# Approximate values from a learned model for possibly hypothetical materials (not first-principles results)

ML-r2SCAN+rVV10 with HSE06 band edges predicts that the Hf(0001)/1L-arsenene junction (remark: this method failed a lab check) has an electron barrier of 1.1 eV. ML-r2SCAN+rVV10 with HSE06 band edges predicts that the Mg(10-10)/1L-ZrSe2 junction (remark: this method failed a lab check) has an electron barrier of 0.2 eV.